{"compound": "Li5Rh3O8", "space_group": "R-3m", "method": "ML-HSE06 hybrid DFT", "predicted band gap [eV]": 0.16}
{"compound": "Mg2GeO4", "space_group": "Fd-3m", "system": "gold in an interstitial position (Au_i)", "method": "an ML model of the study of a defect (r²SCAN, against HSE06's band edges)", "remark": "further charges may be stable", "defect's formation energy in mid-gap, under the growth that favours it [eV]": 6.33}